1. Ti2Ge3Se4S6 (Ia-3): ML-HSE06 hybrid DFT electronic part of the relative permittivity (εel) 7.70
2. Ta (110) bonded to ZnF2 (100): ML-r2SCAN+rVV10 with HSE06 band edges electron injection barrier 1.31 eV
3. HoTaRe (Imma), (110) surface: ML-r2SCAN meta-GGA surface formation energy 2.22 J/m2
4. non-crystalline P (ρ = 2.834 g/cm³): ML-r2SCAN+rVV10 (remark: a learned potential made the glass) E-modulus 102 GPa